Surrogate-model predictions

2H-MoS2 (P63/mmc), B on Mo's site next to La on Mo's site by ML-HSE06 hybrid DFT (remark: shallow levels aren't counted) -> ε(0/-) − Ev 0.4 eV
silicon-I, V_Si–Mnᵢ complex by ML-HSE06 hybrid DFT (remark: shallow levels aren't counted) -> ε(+/0) − Ev 0.36 eV
4H-silicon carbide, Li_C–Si_C complex by estimated HSE06 hybrid DFT (remark: shallow levels aren't counted) -> ε(3+/2+) − Ev 0.3 eV
monoclinic zirconia (P2₁/c, monoclinic), Be_Zr–Beᵢ complex by surrogate HSE06 hybrid DFT -> binding energy of the complex for neutral defects (isolated defects minus complex) 8.04 eV